Surrogate-model predictions (not first-principles results)

ML-r2SCAN shifted to the HSE06 gap gives CsAg3Zn4F12 (space group Im-3, cubic) a refractive index at long wavelengths of 1.62.

ML-r2SCAN shifted to the HSE06 gap gives BaRaS2O6 (space group R3, rhombohedral) a refractive index at long wavelengths of 1.72.

ML-r2SCAN+U shifted to the HSE06 gap gives TaUVO6 (space group P-31c, trigonal) a refractive index at long wavelengths of 2.37.

ML-r2SCAN shifted to the HSE06 gap gives (H3Se)LiCrSe4 (space group Pna21) a refractive index at long wavelengths of 2.75.

ML-r2SCAN shifted to the HSE06 gap gives Ba3HfO5 (space group P4/mmm, tetragonal) a refractive index at long wavelengths of 1.94.

ML-r2SCAN+U+rVV10 shifted to the HSE06 gap predicts that MnB2F8 (space group P-1, triclinic) has a refractive index at long wavelengths of 1.391.

ML-r2SCAN+U shifted to the HSE06 gap gives CsK2LuCr2O8 (space group C2/m) a refractive index at long wavelengths of 1.91.

ML-r2SCAN+rVV10 shifted to the HSE06 gap predicts that K4PdAs2S8 (space group P-1, triclinic) has a refractive index at long wavelengths of 2.13.